At the ML-r²SCAN and r²SCAN+rVV10 level, NaPaP₂ [R-3m, No. 166] shows a static dielectric constant of 23.7.

At the ML-r2SCAN meta-GGA level, Va_Cu⁰ in KBr₂CuGe₃Si [Pmn2₁, No. 31] (Cu-rich regime) shows a formation energy of 0.58 eV.

At the ML-r2SCAN meta-GGA level, Y₃Pt₂Au₂ [Immm, No. 71] shows an estimated band gap of 0.00 eV.

According to ML-r²SCAN+rVV10, Al-Y-Si-K-O glass (cation ratio Al:Y:Si:K = 80:9:7:4) (remark: a learned potential made the glass) has a Young's modulus of 131 GPa.

At the ML-r²SCAN+rVV10 level, the GeS monolayer/CoSi₂(110) interface shows a unrelaxed work of separation of 1.81 J/m².

At the ML-r²SCAN+rVV10 level, P4/mbm KAlF4(001) on F-43m CdTe(110) (remark: this method failed a lab check) shows a work of separation of 0.12 J/m².

According to ML-r²SCAN+rVV10, the GaTe monolayer/NiSi₂(111) interface has a unrelaxed work of separation of 0.31 J/m².

At the ML-r²SCAN+rVV10 with HSE06 band edges level, P2₁/c MoO₂(010) on top of P6₃/mmc InSe(0001) (remark: this method failed a lab check) shows an electron barrier of 1.00 eV.